A fitted model's guesses for materials that may not exist:

The (20-1) surface of Ti2Mo6Al (space group C2/m) was studied in ML-r2SCAN, where its adsorption energy of OH by r2SCAN equals -1.96 eV.
The (112) surface of BaGa6In2 (space group P4/mmm) was studied in ML-RPBE, where its adsorption energy of N by RPBE equals 0.49 eV.
an AlReO2(01-12) slab (space group No. 166) was studied in ML-RPBE, where its adsorption energy of Cl by RPBE equals -1.27 eV.
The (113) surface of N2AlGe (space group Pmm2) was studied in an ML model of the study of adsorption in HSE06+D4 (starting from r2SCAN+rVV10's structures), where its adsorption energy of C by HSE06+D4 equals 3.23 eV.
a V3RuMo3(130) slab (space group No. 63) was studied in an ML model of the study of adsorption in HSE06+D4 (starting from r2SCAN's structures), where its adsorption energy of H by HSE06+D4 equals -1.20 eV.
Within an ML model of the study of adsorption in HSE06+D4 (starting from r2SCAN's structures), a GeB2O4(110) slab (space group No. 40) is found to have an adsorption energy of F by HSE06+D4 of 1.05 eV.
an Al9Si4Pd2Pt(010) slab (space group No. 31) was studied in an ML model of the study of adsorption in HSE06 (starting from r2SCAN+rVV10's structures), where its adsorption energy of S by HSE06 equals -1.51 eV.
a Cu3Ir(11-23) slab (space group No. 166) was studied in ML-RPBE, where its adsorption energy of O by RPBE equals 0.58 eV.
Within an ML model of the study of adsorption in HSE06+D4 (starting from r2SCAN's structures), a PtIr3Al8Mg4(110) slab (space group No. 139) is found to have an adsorption energy of H by HSE06+D4 of -0.68 eV.
a LaSmSe3(101) slab (space group No. 62) was studied in an ML model of the study of adsorption in HSE06 (starting from r2SCAN's structures), where its adsorption energy of CO by HSE06 equals -0.39 eV.
Within ML-RPBE, a RhPtRuIrLa6Sr6(10-13) slab (space group No. 163) is found to have an adsorption energy of OH by RPBE of -2.08 eV.
Within ML-RPBE, the (1-10) surface of Ho6FeMo3S13 (space group P-1) is found to have an adsorption energy of H2O by RPBE of -0.91 eV.
Within an ML model of the study of adsorption in HSE06 (starting from r2SCAN+rVV10's structures), the (111) surface of Na2HfS3 (space group C2/c) is found to have an adsorption energy of CO by HSE06 of -0.54 eV.
a Si6SnRu2Pt(101) slab (space group No. 74) was studied in ML-RPBE, where its adsorption energy of O by RPBE equals -0.70 eV.
Within ML-RPBE, a Ga4ScNi2CoLi4(10-2) slab (space group No. 11) is found to have an adsorption energy of H by RPBE of -0.55 eV.
The (31-1) surface of Ti3CrTe7Se (space group C2/m) was studied in ML-BEEF-vdW, on RPBE's structures, where its adsorption energy of H by BEEF-vdW equals 0.24 eV.